Every entry in this file is a machine-learned estimate of what the listed functional would return, not a calculated or measured result. Some random noise has been added.

ML-estimated DFT-HSE06 | Pd at an interstitial site next to W on the Hf site in monoclinic hafnium dioxide | binding energy (positive if they attract) (between neutral defects) | 3.6 eV
Question: For a single C interstitial added to the vacancy-dopant cluster Sn2V in Si, what is the sequential binding energy (energy with which the preformed neutral cluster holds one further neutral interstitial) in ML-estimated DFT-HSE06? Answer: 4.9 eV.
This section concerns NiAl(110) in contact with Ti2N(110) across an interface containing an amount of F equivalent to 0.58 ML (remark: this method has passed no lab check, and failed one on pairs that react), whose film-substrate work of separation (including relaxation, with the impurity remaining on the surface where it is more stable) in ML-estimated r²SCAN+rVV10 is 0.54 J m⁻².
ML-estimated r²SCAN+rVV10 work of separation (relaxed, with the impurity staying on whichever surface gives the lower energy) for the Ta(110)/C54-structured TiSi2(010) junction incorporating 7.9 Mg atoms per square nanometre (remark: this method has passed no lab check, and failed one on pairs that react): about 2.4 J m⁻².
The predicted pair binding energy for neutral defects (> 0 is attractive) for aluminum-site lanthanum neighboring aluminum-site tantalum in wurtzite aluminium nitride, using ML-estimated DFT-HSE06, is about 0.5 eV.
For the Sb_Si–As_Si pair in zinc blende Si0.5Ge0.5 (F-43m, ordered alloy), we find the ML-estimated DFT-HSE06 binding energy (positive if they attract) (between neutral defects) to be 0.5 eV.
With ML-estimated DFT-HSE06, the pair binding energy (positive = bound) for neutral pair from neutral constituents for the (F<sub>i</sub> + F<sub>i</sub>) complex in Si is about 1.35 eV.
The entry for the Ca<sub>Ge</sub>-Te<sub>Ge</sub> complex in Ge (germanium) records the ML-estimated DFT-HSE06 pairing energy (neutral pair from neutral constituents, positive means attraction) as 2.53 eV.
Property: interface segregation energy (referenced to the dopant inside the semiconductor, negative if the best interface site attracts it); system: the Al_i defect at the boundary between SiGe(001) and a film of ZrSi2 (remark: an idealized interface); ML-estimated DFT-r2SCAN value: -2.1 eV.
We report the ML-estimated DFT-r2SCAN relaxed film-substrate work of separation for Ru(0001) deposited over Cl at 7.4 atoms per nm² on C54-structured TiSi2(010) (remark: not checked against measurements) as about 0.8 J m⁻².
For the Re_Ge–Ta_Si pair in zinc-blende Si0.5Ge0.5 (compositionally ordered alloy), the ML-estimated DFT-HSE06 complex binding energy (neutral pair from neutral constituents, > 0 is attractive) is about 2.3 eV.
What does ML-estimated DFT-r2SCAN give for the best-site segregation energy (interface minus semiconductor interior) of In substituting for Si at the Y/Si(111) interface (remark: an idealized interface)? about -2.1 eV.
In the case of the Mg4V cluster in diamond cubic silicon (Fd-3m, cubic) after capturing a single Ag interstitial (remark: all defects neutral), the interstitial trapping energy from ML-estimated DFT-HSE06 is about 3.4 eV.
The total binding energy (neutral cluster relative to all its separate neutral parts, positive if bound) obtained with ML-estimated DFT-HSE06 for the vacancy-dopant cluster InAsV in diamond-cubic germanium is 2.3 eV.
